ML-r2SCAN+rVV10 predicts that amorphous Si65Fe35 oxide (remark: a learned potential made the glass) has a Young's modulus of 62 GPa.
ML-r2SCAN+rVV10 gives amorphous B61Ge39 oxide (remark: a learned potential made the glass) a Young's modulus of 32.2 GPa.
ML-r2SCAN+rVV10 gives amorphous Si13Ag11Te70Se6 (remark: a learned potential made the glass) a Young's modulus of 24.0 GPa.
ML-r2SCAN+rVV10 predicts that amorphous Zn78Sb22 oxynitride with 63% N (remark: a learned potential made the glass) has a Young's modulus of 87 GPa.
ML-DFT-r2SCAN predicts that amorphous Ga47Co28B25 (remark: a learned potential made the glass; the modulus is about 15% above a fully relaxed glass's) has a Young's modulus of 126 GPa.
ML-r2SCAN+rVV10 gives amorphous Al27Sb13Sn7Te53 (remark: a learned potential made the glass) a Young's modulus of 28.1 GPa.
ML-DFT-r2SCAN gives amorphous Sn47Al17Ta22Cu14 (remark: a learned potential made the glass; the modulus is about 15% above a fully relaxed glass's) a Young's modulus of 78 GPa.
ML-r2SCAN+rVV10 predicts that amorphous Ge14Sb13Te73 (remark: a learned potential made the glass) has a Young's modulus of 20.6 GPa.
ML-r2SCAN+rVV10 predicts that amorphous Sn68W16Ga16 oxide (remark: a learned potential made the glass) has a Young's modulus of 110 GPa.
ML-DFT-r2SCAN gives amorphous W66Co17B10Al7 (remark: a learned potential made the glass; the modulus is about 15% above a fully relaxed glass's) a Young's modulus of 221 GPa.
ML-r2SCAN+rVV10 gives amorphous 70SiO2–30PbO (mol%) (remark: a learned potential made the glass) a Young's modulus of 46.9 GPa.
ML-r2SCAN+rVV10 predicts that amorphous Al44Sb26Se30 (remark: a learned potential made the glass) has a Young's modulus of 50.0 GPa.
ML-r2SCAN+rVV10 predicts that amorphous Si62Ti30Mg8 oxynitride with 44% N (remark: a learned potential made the glass) has a Young's modulus of 140 GPa.
ML-r2SCAN+rVV10 gives amorphous 32.8P2O5–16.4In2O3–28.4SiO2–22.4ZrO2 (mol%) (remark: a learned potential made the glass) a Young's modulus of 66 GPa.
ML-r2SCAN+rVV10 predicts that amorphous Sc33Se19S38Sn10 (remark: a learned potential made the glass) has a Young's modulus of 51.6 GPa.
ML-r2SCAN+rVV10 predicts that amorphous Y0.29Zr0.29La0.24Sr0.18O0.964N0.394 (remark: a learned potential made the glass) has a Young's modulus of 88 GPa.
ML-r2SCAN+rVV10 gives amorphous Al0.66Hf0.34O0.668N0.668 (remark: a learned potential made the glass) a Young's modulus of 176 GPa.
ML-r2SCAN+rVV10 gives amorphous Si23Se44Te33 (remark: a learned potential made the glass) a Young's modulus of 13.4 GPa.
ML-r2SCAN+rVV10 predicts that amorphous 23.5Nb2O5–29.6GeO2–24.7WO3–22.2TiO2 (mol%) (remark: a learned potential made the glass) has a Young's modulus of 54 GPa.
ML-DFT-r2SCAN gives amorphous W68C14B18 (remark: a learned potential made the glass; the modulus is about 15% above a fully relaxed glass's) a Young's modulus of 267 GPa.
ML-r2SCAN+rVV10 predicts that amorphous As68Si14Ge11Hf7 oxide (remark: a learned potential made the glass) has a Young's modulus of 50.7 GPa.
ML-r2SCAN+rVV10 predicts that amorphous C58Si28H10N4 (2.376 g/cm3) (remark: a learned potential made the glass) has a Young's modulus of 189 GPa.
ML-DFT-r2SCAN predicts that amorphous Fe85B10Cr5 (remark: a learned potential made the glass; the modulus is about 15% above a fully relaxed glass's) has a Young's modulus of 152 GPa.
ML-r2SCAN+rVV10 predicts that amorphous B34N34Zr32 (3.429 g/cm3) (remark: a learned potential made the glass) has a Young's modulus of 445 GPa.